According to ML-r2SCAN, tetragonal Pt$_{12}$Ag$_2$Fe$_2$Al$_3$Sr$_8$ [P4/mmm] has a transverse sound speed of 1.84 km/s.
According to ML-r2SCAN, Y2Mg2PdPt [Pmm2] has a transverse sound speed of 1.89 km/s.
At the ML-r2SCAN level, orthorhombic Pt$_6$Nb$_3$Ti$_2$Hf$_2$Y [Cmmm] shows a transverse sound speed of 2.44 km/s.
At the ML-r2SCAN level, rhombohedral LiAsF$_6$ (lithium hexafluoroarsenate(V)) [R$\bar{3}$] shows a transverse sound speed of 2.49 km/s.